Estimated by a model fitted to DFT

wurtzite GaN (P63mc), strontium on the gallium site beside scandium at a gallium site; ML-predicted HSE06; binding energy (positive if they attract) (Sc_Ga(0) + Sr_Ga(+1) → Sc_Ga–Sr_Ga(+1)): 0.1 eV